Estimated by a model fitted to DFT

GaSb, iodine interstitial migration, singly negative by surrogate HSE06 → migration barrier 1.18 eV
4H-SiC, diffusion of silicon-site nitrogen via silicon vacancies, net charge 0 by surrogate r2SCAN → migration barrier 6.61 eV
rhombohedral LaAlO$_{3}$, bromine interstitial migration, triply positive by surrogate r2SCAN → migration barrier 2.01 eV
AlN, phosphorus interstitial migration, singly positive by ML-predicted HSE06 → migration barrier 1.21 eV
fluorite-type CaF$_{2}$, diffusion of calcium-site zirconium via calcium vacancies, doubly negative by estimated r2SCAN → migration barrier 2.43 eV
tetragonal ZrO$_{2}$, titanium interstitial migration, net charge +4 by estimated r2SCAN → migration barrier 2.43 eV
C (Fd-3m), Ni migration by the vacancy mechanism, diamond-cubic, on C's site, paired with a vacancy of C, charge +1 by ML-r2SCAN → migration barrier 6.78 eV
Al2O3 (R-3c), Co migration by the interstitial mechanism, corundum, charge +2 by ML-r2SCAN → migration barrier 3.21 eV
garnet Y$_{3}$Al$_{5}$O$_{12}$, diffusion of oxygen-site chlorine via oxygen vacancies, triply positive by ML-r2SCAN → migration barrier 1.99 eV
orthorhombic YF$_{3}$, bromine interstitial migration, singly positive by estimated r2SCAN → migration barrier 0.88 eV
ZnO, argon interstitial migration, net charge 0 by estimated HSE06 → migration barrier 0.73 eV
wurtzite BeO, molybdenum interstitial migration, doubly positive by ML-estimated HSE06 → migration barrier 2.03 eV